Crystal & Space group & Case & Theory & Remark & Result \\
\hline
amorphous Fe87B10P3 & - & - & ML-DFT (r2SCAN) & a learned potential made the glass & dens. 7.42 g/cm3 \\
a-Si$_{0.76}$La$_{0.16}$Mg$_{0.08}$O$_{1.293}$N$_{0.365}$ & - & - & ML-DFT (r2SCAN) & a learned potential made the glass & predicted gap with tail states 3.51 eV \\
ZnMn$_4$N$_3$ & P6$_3$/mmc & - & ML-DFT (r2SCAN) & - & compression modulus 135 GPa \\
amorphous Al47Na39Ge14 oxide & - & - & ML-r²SCAN+rVV10 & a learned potential made the glass & tensile modulus 74 GPa \\
Mg3CdTe4 & P-43m & Li on Mg's site & ML-r²SCAN+rVV10 with HSE06 band edges & further charges may be stable & trap level E$_t$ − E$_v$ (−/0) 0.55 eV \\
ZnSiO3 & C2/c & Ir on Zn's site & ML-r²SCAN with HSE06 band edges & further charges may be stable & trap level E$_t$ − E$_v$ (−/0) 4.66 eV \\
MgAl$_2$SnN$_4$ & P-42$_1$c & temperature: 300 & ML-DFT (r2SCAN) & - & direction-averaged phonon thermal conductivity of the isotopically pure crystal at 300 K from the Boltzmann transport equation with r2SCAN 81 W/(m K) \\
thiodithiazyl dichloride & P2$_1$ & - & ML-r²SCAN+rVV10 & - & effective mass (holes) 2.93 m_0 \\